All results below come from a machine-learned surrogate that estimates what the named method would give; none is a calculation or measurement. Some random noise has been added.

For Sc in an interstitial position next to Fe in an interstitial position (Sc$_\text{i}$–Fe$_\text{i}$) in tetragonal TiSrO$_3$, the binding energy of the complex for neutral pair from neutral constituents (positive = bound) expected from ML-HSE06 is 0.7 eV.
Turning to the Pd-Sb pair (Pd$_{\mathrm{i}}$–Sb$_{\mathrm{Si}}$) in zinc-blende SiGe (#216, ordered alloy structure), the ML-HSE06 binding energy E$_{b}$ for neutral defects (energy cost of separating the pair) amounts to about 0.3 eV.
Going by ML-r2SCAN, the minimum segregation energy (interface minus semiconductor interior, at the most favourable site) for Mo at an interstitial site in the interfacial region of Pd₃P (relaxed from COD 1539070)/SiGe(100) (remark: an idealized interface) should be -2.5 eV.
This section concerns B-terminated titanium diboride (0001) covered first with O impurities at 3.6e14 cm⁻² and then with silver(111) (remark: this method has passed no lab check, and failed one on pairs that react), whose work of separation (relaxed, with the impurity staying on whichever surface gives the lower energy) in ML-r2SCAN+rVV10 is about 2.0 J/m².
[ML-HSE06] The pair binding energy (energy released on pairing) for neutral defects for a defect pair of Cd at a substitutional site and Se at a substitutional site in elemental silicon is 2.5 eV.
With exchange and correlation described by ML-r2SCAN, the separation energy per unit area (after relaxation, impurity kept on the side that minimizes the energy) for a film of titanium nitride (001) on TaN-terminated ditantalum nitride (1̄21̄1) with N at 8.8 atoms per nm² at the interface (remark: not checked against measurements) is about 0.05 J/m².
For a nearest-neighbor B(Si)–La(Si) pair in zincblende Si0.5Ge0.5 (F-43m, ordered alloy phase), the complex binding energy (neutral pair from neutral constituents, isolated defects minus complex) at the ML-HSE06 level of theory is 0.56 eV.
For a system consisting of B on Ge's site next to S on Ge's site in zinc-blende SiGe (F-43m, an ordered alloy), the ML-HSE06 binding energy (positive if they attract) (between neutral defects) is about 1.38 eV.
Applied to a H interstitial defect paired with a Fe interstitial defect in CdTe, ML-HSE06 gives the binding energy (positive if they attract) (between neutral defects) as 2.5 eV.
For Ca on Ga's site next to interstitial Cu in wurtzite GaN (P63mc), we find the ML-HSE06 complex binding energy for neutral defects (isolated defects minus complex) to be 3.1 eV.
